Calculated results with some random noise added

Q: What does approximate HSE06 hybrid DFT give for a pair made of Si on the Al site and Mg on the Al site in alpha-Al$_2$O$_3$ (space group R$\bar{3}$c) (remark: some electrons of Mg_Al–Si_Al(-4) may be the host's own)?
A: The (−2/−4) charge transition level above the VBM is 8.48 eV.

Q: What does approximate HSE06 hybrid DFT give for a pair made of N on the O site and Al on the Zr site in ZrHfO$_4$ (space group Pc) (modeled as an ordered alloy)?
A: The binding energy of the complex for neutral pair from neutral constituents (> 0 is attractive) is 2.2 eV.

Q: What does approximate r2SCAN meta-GGA give for Ni diffusing interstitially in 3C-SiC (space group F$\bar{4}$3m) (neutral charge state)?
A: The migration energy (E$_m$) for three-dimensional transport is 2.1 eV.

Q: What does approximate HSE06 hybrid DFT give for a pair made of the O self-interstitial and Hf on the In site in bixbyite In$_2$O$_3$?
A: The binding energy of the complex for Hf$_\text{In}^{•}$ + O$_\text{i}^{•}$ -> (Hf$_\text{In}$-O$_\text{i}$)$^{••}$ (> 0 is attractive) is 0.48 eV.

Q: What does approximate HSE06 hybrid DFT give for La on Hf's site next to Nb on Hf's site in monoclinic HfO2 (space group P21/c)?
A: The binding energy of the complex for La$_\text{Hf}^{×}$ + Nb$_\text{Hf}^{•}$ -> (La$_\text{Hf}$-Nb$_\text{Hf}$)$^{•}$ (> 0 is attractive) is 0.46 eV.